Surrogate-model predictions

We ran surrogate r2SCAN+rVV10 on Ra(110) [Im-3m] with a Nb3Sn(100) [Pm-3n] overlayer and found that its work of separation per unit area is 1.55 J/m2.
When Mn2Au(001) [I4/mmm] with a ZrB12(100) [Fm-3m] overlayer is calculated with surrogate r2SCAN+rVV10, the work of separation per unit area is 4.11 J/m2.
We ran surrogate r2SCAN+rVV10 on TiSi2(111) [Fddd] with a LaCd(111) [Pm-3m] overlayer and found that its work of separation per unit area is 2.53 J/m2.
We ran surrogate r2SCAN+rVV10 on Y(0001) on top of IrO2(101) (remark: this method has passed no lab check, and failed one on pairs that react) and found that its interface separation energy is 5.82 J/m2.
We ran surrogate r2SCAN+rVV10 on Si3N4(0001) [P6_3/m] with a TlErS2(0001) [R-3m] overlayer and found that its work of separation per unit area is 0.65 J/m2.
When Li(110) on top of NiGe(111) is calculated with surrogate r2SCAN+rVV10 (remark: this method has passed no lab check, and failed one on pairs that react), the interface separation energy is 2.01 J/m2.
We ran surrogate r2SCAN+rVV10 on AlN(0001)A [P6_3mc] with an As(0001) [R-3m] overlayer (remark: this method failed a lab check: work of separation) and found that its work of separation per unit area is 1.73 J/m2.
When NiSb(10-11) [P6_3/mmc] with a LaMg2(100) [Fd-3m] overlayer is calculated with surrogate r2SCAN+rVV10, the work of separation per unit area is 2.41 J/m2.
When Cr(110) on top of zinc blende-type BN(110) is calculated with surrogate r2SCAN+rVV10 (remark: this method failed its lab check), the interface separation energy is 3.18 J/m2.
When Mg(10-11) [P6_3/mmc] with a PdTe2(0001) [P-3m1] overlayer is calculated with surrogate r2SCAN+rVV10, the work of separation per unit area is 1.4 J/m2.
We ran surrogate r2SCAN+rVV10 on Zr5Si3(0001) [P6_3/mcm] with a PtSn2(111) [Fm-3m] overlayer and found that its work of separation per unit area is 2.95 J/m2.
We ran surrogate r2SCAN+rVV10 on Fm-3m Ir2P(111) on I4/mmm Bi2O2Te(112) (remark: this method failed a lab check: work of separation) and found that its work of separation per unit area is 1.46 J/m2.
When Pnma ZrGe(001) on P4/nmm LaOF(101) is calculated with surrogate r2SCAN+rVV10 (remark: this method failed a lab check: work of separation), the work of separation per unit area is 1.62 J/m2.
We ran surrogate r2SCAN+rVV10 on I-42m Cu2CdGeTe4(001) on I-43m Ca4Al6O13(100) and found that its work of separation per unit area is 0.5 J/m2.
We ran surrogate r2SCAN+rVV10 on P63/mmc NiAs(10-10) on P6/mmm VB2(10-12) and found that its work of separation per unit area is 2.75 J/m2.
We ran surrogate r2SCAN+rVV10 on P4/nmm Ta2Se(001) on P4/mmm K2PdCl4(001) (remark: this method failed a lab check: work of separation) and found that its work of separation per unit area is 0.19 J/m2.
When LaOF(101) [P4/nmm] with a Nb3Si2(100) [P4/mbm] overlayer is calculated with surrogate r2SCAN+rVV10 (remark: this method failed a lab check: work of separation), the work of separation per unit area is 1.35 J/m2.
We ran surrogate r2SCAN+rVV10 on Sb2Te3(0001) [R-3m] with a TaO2(100) [P4_2/mnm] overlayer (remark: this method failed a lab check: work of separation) and found that its work of separation per unit area is 0.25 J/m2.
We ran surrogate r2SCAN+rVV10 on HfIr3(111) [Pm-3m] with a Ni3Si(111) [Pm-3m] overlayer and found that its work of separation per unit area is 4.62 J/m2.
We ran surrogate r2SCAN+rVV10 on Pm-3m RuAl(100) on C2/m CuAl(001) and found that its work of separation per unit area is 4.68 J/m2.
When Al(100) [Fm-3m] with a CoSi(110) [P2_13] overlayer is calculated with surrogate r2SCAN+rVV10, the work of separation per unit area is 2.4 J/m2.
When Sr2NBr(10-14) [R-3m] with a Ti3AlC2(0001) [P6_3/mmc] overlayer is calculated with surrogate r2SCAN+rVV10 (remark: this method failed a lab check: work of separation), the work of separation per unit area is 0.89 J/m2.
When RbAlF4(100) [P4/mbm] with a Ru5Si3(010) [Pbam] overlayer is calculated with surrogate r2SCAN+rVV10 (remark: this method failed a lab check: work of separation), the work of separation per unit area is 0.53 J/m2.
We ran surrogate r2SCAN+rVV10 on Rb2O(111) [Fm-3m] with a NaBiO3(0001) [R-3] overlayer and found that its work of separation per unit area is 0.78 J/m2.
We ran surrogate r2SCAN+rVV10 on Pm-3n Nb3Au(100) on P63mc ZnO(10-10) (remark: this method failed a lab check: work of separation) and found that its work of separation per unit area is 2.91 J/m2.
We ran surrogate r2SCAN+rVV10 on RuAl2(001) [Fddd] with an InGaP2(100) [P-4m2] [zincblende (110)] overlayer and found that its work of separation per unit area is 1.76 J/m2.
When TiGa3(112) [I4/mmm] with a DyH2(110) [Fm-3m] overlayer is calculated with surrogate r2SCAN+rVV10, the work of separation per unit area is 1.83 J/m2.
We ran surrogate r2SCAN+rVV10 on HfTe2(0001) [P-3m1] with a Ti5Si4(001) [P4_12_12] overlayer and found that its work of separation per unit area is 1.22 J/m2.
We ran surrogate r2SCAN+rVV10 on RuAl(100) [Pm-3m] with a Fe(110) [Im-3m] overlayer and found that its work of separation per unit area is 4.81 J/m2.
We ran surrogate r2SCAN+rVV10 on Pnma PtSi(011) on P21/c Pb2O3(10-2) (remark: this method failed a lab check: work of separation) and found that its work of separation per unit area is 2.64 J/m2.
When Cu2GeS3(010) [Cc] with a SrZrO3(110) [Pm-3m] overlayer is calculated with surrogate r2SCAN+rVV10, the work of separation per unit area is 0.93 J/m2.
We ran surrogate r2SCAN+rVV10 on KI(110) [Fm-3m] with an AgCoO2(0001) [P6_3/mmc] overlayer and found that its work of separation per unit area is 0.78 J/m2.